Approximate values from a learned model for possibly hypothetical materials

Calculations on tetragonal AuCu6In in P4/mmm, #123 with ML-r2SCAN meta-GGA yield a bulk modulus B of 142 GPa.
With ML-HSE06 hybrid DFT, we obtain for the cubic Cr5AlSe8(100) surface in F-43m, #216 (from the bulk band edges) a VBM depth below vacuum of 5.6 eV.
With ML-HSE06 hybrid DFT, we obtain for the monoclinic Sc2MnSe4(10-1) surface in C2/m, #12 (from the bulk band edges) a VBM depth below vacuum of 5.6 eV.
With ML-r2SCAN with HSE06's shift, we obtain for non-crystalline 61.7Nb2O5-26.1ZrO2-12.2Ta2O5 (mol%) (remark: a learned potential made the glass; this method failed a lab check) an estimated E_Tauc of 4.2 eV.
Calculations on non-crystalline H26N33Mg26B15 (ρ = 1.552 g/cm³) with ML-r2SCAN meta-GGA (remark: a learned potential made the glass) yield a static relative permittivity εr of 6.4.
Calculations on rhombohedral boron trisulfide (B2S3) in R-3c, #167 with ML-r2SCAN meta-GGA (remark: without LO-TO splitting) yield a highest-frequency Γ mode without LO–TO splitting of 959 cm⁻¹.
With ML-r2SCAN+rVV10, we obtain for non-crystalline W0.63Ba0.37O0.904N0.904 (remark: a learned potential made the glass) a density (d) of 7.0 g cm⁻³.
Calculations on Cs2MgSnBi2 in P-4m2 with ML-r2SCAN+rVV10 yield an enthalpy of formation of -0.5 eV/atom.
With ML-r2SCAN meta-GGA, we obtain for Ca2CuRhN2 in Pmmm a room-temperature resistivity of 6 uOhm cm.
With ML-r2SCAN meta-GGA, we obtain for the tetragonal MnLiKS2(101) surface in I-4m2, #119 an E_surf of 0.5 J/m².
With ML-r2SCAN meta-GGA, we obtain for hexagonal Ti2Nb14Ge5Pt4 in P-6m2, #187 a modulus of rigidity (G) of 81 GPa.
Calculations on the (11-20) facet of rhombohedral sodium metathioborate (NaBS2) in R-3c, #167 (from the bulk band edges) with ML-HSE06 hybrid DFT yield a VBM depth below vacuum of 5.4 eV.